Surrogate-model predictions

Task: estimate the ML-predicted r2SCAN+rVV10 result for P21/c ZrO2(110) on C2/m BiSe2(10-1).
Answer: work of separation 0.68 J m-2

Task: estimate the ML-predicted r2SCAN+rVV10 result for hexagonal Nb3Se4(10-10) on a tetragonal NbAs(101) substrate.
Answer: work of separation 1.41 J m-2

Task: estimate the ML-predicted r2SCAN+rVV10 result for hexagonal BaAg5(0001) on an orthorhombic ZnCl2(110) substrate (remark: this method failed a lab check: work of separation).
Answer: work of separation 1.07 J m-2

Q: What does ML-predicted r2SCAN+rVV10 give for cubic MgAu(110) on an orthorhombic Rb2S3(110) substrate (remark: this method failed a lab check: work of separation)?
A: The work of separation is 0.67 J m-2.